Surrogate-model predictions

According to surrogate r2SCAN+rVV10, R-3m Bi(0001) on Im-3m Fe(100) has an ideal work of separation (W_sep) of 1.7 J/m².
At the surrogate r2SCAN+rVV10 level, orthorhombic Ca3Ti2O7(100)/tetragonal BaWO4(112) shows an ideal work of separation (W_sep) of 0.9 J/m².
At the surrogate r2SCAN+rVV10 level, cubic CeO2(111)/hexagonal Li3N(10-10) shows an ideal work of separation (W_sep) of 0.9 J/m².
At the surrogate r2SCAN+rVV10 level, P63/mmc Re(10-10) on Pm-3m NiAl(110) shows an ideal work of separation (W_sep) of 4 J/m².
According to surrogate r2SCAN+rVV10, hexagonal YGa2(11-20)/hexagonal NbN(10-11) has an ideal work of separation (W_sep) of 2.8 J/m².
At the surrogate r2SCAN+rVV10 level, tetragonal Gd2BiO2(001)/hexagonal CoSn(0001) shows an ideal work of separation (W_sep) of 3 J/m².
According to surrogate r2SCAN+rVV10, orthorhombic IrSi(010)/hexagonal Ta3AlC2(0001) has an ideal work of separation (W_sep) of 5.1 J/m².
According to surrogate r2SCAN+rVV10, monoclinic Cu2SiSe3(010)/monoclinic HfSe3(10-1) has an ideal work of separation (W_sep) of 0.4 J/m².
At the surrogate r2SCAN+rVV10 level, orthorhombic BaPd(111)/hexagonal VP(10-10) shows an ideal work of separation (W_sep) of 1.7 J/m².
At the surrogate r2SCAN+rVV10 level, Pm-3m Ti3AlN(111) on Pnma SrZnO2(001) (remark: this method failed a lab check: work of separation) shows an ideal work of separation (W_sep) of 3.3 J/m².
At the surrogate r2SCAN+rVV10 level, monoclinic V2O5(001)/rhombohedral Ba2BiSbO6(10-11) shows an ideal work of separation (W_sep) of 0.6 J/m².
At the surrogate r2SCAN+rVV10 level, hexagonal Ti2GaN(0001)/cubic BeTe(111)B (remark: this method failed a lab check: work of separation) shows an ideal work of separation (W_sep) of 2.4 J/m².
At the surrogate r2SCAN+rVV10 level, Sr(111)/YSi(010) (remark: this method has passed no lab check, and failed one on pairs that react) shows a separation work of 1.2 J/m².
At the surrogate r2SCAN+rVV10 level, tetragonal W2B(101)/cubic CdO(100) (remark: this method failed a lab check: work of separation) shows an ideal work of separation (W_sep) of 2.4 J/m².
According to surrogate r2SCAN+rVV10, Pm-3m YAg(110) on R-3m LiPb(11-20) has an ideal work of separation (W_sep) of 1.7 J/m².
At the surrogate r2SCAN+rVV10 level, Pm-3m HfRu(111) on Fm-3m Ir(111) shows an ideal work of separation (W_sep) of 4.9 J/m².
According to surrogate r2SCAN+rVV10, P6/mmm LaZn5(11-21) on I-43d Cu15Si4(100) has an ideal work of separation (W_sep) of 2.8 J/m².
According to surrogate r2SCAN+rVV10, hexagonal Nb4AlC3(0001)/cubic TiC(100) has an ideal work of separation (W_sep) of 3.9 J/m².
At the surrogate r2SCAN+rVV10 level, P4/mbm V3B2(110) on Pnma PtSi(101) shows an ideal work of separation (W_sep) of 4.5 J/m².
At the surrogate r2SCAN+rVV10 level, P41212 Ti5Si4(001) on I-42d AgInTe2(001) (remark: this method failed a lab check: work of separation) shows an ideal work of separation (W_sep) of 2.4 J/m².
According to surrogate r2SCAN+rVV10, cubic Ni(110)/cubic Cu3Au(111) has an ideal work of separation (W_sep) of 3.3 J/m².
According to surrogate r2SCAN+rVV10, tetragonal YSi2(103)/monoclinic Ni3Sn4(100) has an ideal work of separation (W_sep) of 2.4 J/m².
At the surrogate r2SCAN+rVV10 level, cubic YNi2(100)/cubic Cu(111) shows an ideal work of separation (W_sep) of 3.1 J/m².
According to surrogate r2SCAN+rVV10, tetragonal Ti5Se4(110)/tetragonal CaHBr(001) (remark: this method failed a lab check: work of separation) has an ideal work of separation (W_sep) of 0.3 J/m².
According to surrogate r2SCAN+rVV10, P4/mmm FePt(100) on Pm-3m VTc(111) has an ideal work of separation (W_sep) of 5.2 J/m².
At the surrogate r2SCAN+rVV10 level, Pm-3m HoHg(100) on Fd-3m LaRu2(100) shows an ideal work of separation (W_sep) of 3.4 J/m².
At the surrogate r2SCAN+rVV10 level, cubic Ag(111)/orthorhombic BaGeO3(001) (remark: this method failed a lab check: work of separation) shows an ideal work of separation (W_sep) of 0.6 J/m².
At the surrogate r2SCAN+rVV10 level, cubic Au(110)/orthorhombic GdScO3(100) (remark: this method failed a lab check: work of separation) shows an ideal work of separation (W_sep) of 1.1 J/m².
At the surrogate r2SCAN+rVV10 level, hexagonal YB2(11-20)/SnSe(111) [Cmcm] (remark: this method failed a lab check: work of separation) shows an ideal work of separation (W_sep) of 2.1 J/m².
According to surrogate r2SCAN+rVV10, tetragonal Y2BiO2(001)/orthorhombic CaSnO3(010) (remark: this method failed a lab check: work of separation) has an ideal work of separation (W_sep) of 3.3 J/m².
According to surrogate r2SCAN+rVV10, cubic LaMg(110)/orthorhombic CoGe2(111) has an ideal work of separation (W_sep) of 2.6 J/m².
At the surrogate r2SCAN+rVV10 level, trigonal Sc2C(0001)/orthorhombic VB(010) shows an ideal work of separation (W_sep) of 3.7 J/m².